ML-HSE06 predicts that the (1 1 $\bar{1}$) surface of K$_3$BaSc$_4$AsSe$_7$ (space group Cm) (from the bulk band edges) has a valence band maximum below the vacuum level of 4.20 eV.
ML-HSE06 predicts that the (1 1 0) surface of Mo(GaO$_4$)F (space group C2/c) (from the bulk band edges) has a valence band maximum below the vacuum level of 10.25 eV.
ML-HSE06 predicts that the (11-22) surface of Cs5MnCd2Br11 (space group P63/mmc) (from the bulk band edges) has a valence band maximum below the vacuum level of 6.32 eV.
ML-HSE06 gives the (0001) surface of K4CdSbP (space group R3m) (from the bulk band edges) a valence band maximum below the vacuum level of 2.65 eV.
ML-r2SCAN+rVV10 gives the (101) surface of ScPS3 (space group Pnma) (from the bulk band edges) a valence band maximum below the vacuum level of 5.64 eV.
ML-HSE06 predicts that the (10-12) surface plane of BaNiO3 (space group No. 194) (from the bulk band edges) has a valence band maximum below the vacuum level of 7.06 eV.
ML-r2SCAN+U gives the (0 1 0) surface of BaTiP$_2$O$_8$ (space group P2$_1$/c) (from the bulk band edges) a valence band maximum below the vacuum level of 7.64 eV.
ML-HSE06 predicts that the (1 0 0) surface of Fe$_2$VO$_5$ (space group P2$_1$/c) (from the bulk band edges) has a valence band maximum below the vacuum level of 6.81 eV.